Estimated by a model fitted to DFT

Q: What does surrogate r²SCAN+rVV10 give for Pm-3m CoAl(110) on I4/mmm Sr2ZnN2(001) (remark: this method failed a lab check: work of separation)?
A: The work of interfacial separation is 0.93 J/m².

Q: What does surrogate r²SCAN+rVV10 give for a trigonal GeO2 (10-10)/orthorhombic Zn2PN3 (100) stack?
A: The work of interfacial separation is 2.41 J/m².

Q: What does surrogate r²SCAN+rVV10 give for a rhombohedral Ti5Al2C3 (0001)/cubic GaAs (111)B stack (remark: this method failed a lab check: work of separation)?
A: The work of interfacial separation is 3.65 J/m².

Task: estimate the surrogate r²SCAN+rVV10 result for a cubic Fe4N (111)/rhombohedral CaMgC2O6 (10-14) stack (remark: this method failed a lab check: work of separation).
Answer: work of interfacial separation 0.82 J/m²